Estimates, from a fitted model

For each compound: ML-estimated Poisson's ratio σ; ML-estimated average volume per atom [Å^3]; ML-estimated volume modulus [GPa]; ML-estimated thermal conductivity κ [W/(m K)]; ML-estimated melting point [K]
Mg3Ga7Fe2: 0.25 16.45 80 8.0 911
Al2Er2SrO7: 0.24 11.13 180 3.47 2063
Zn2Nd2Sr4O9: 0.28 14.63 110 1.75 1933
hexagonal Gd0.7Dy0.3 (P63/mmc): 0.25 32.5 38 6.5 1472
CdGeN2: 0.30 13.06 160 21.0 1604
Nb4GaH7C6: 0.28 9.00 120 12.5 1250
Co3Nb: 0.31 12.22 220 43.3 1673
Zn3Sr6As4P2: 0.24 26.6 49 1.44 1520
ZrSiO: 0.23 13.57 180 21.5 2123
RhSr3C2: 0.29 24.4 54 2.58 1455